Machine-learning estimates for known or invented materials (not first-principles results).

Formula  Space group  Theory  Shear modulus [GPa]
Sc7Si2Te2  Imm2  ML-r2SCAN+rVV10  46.0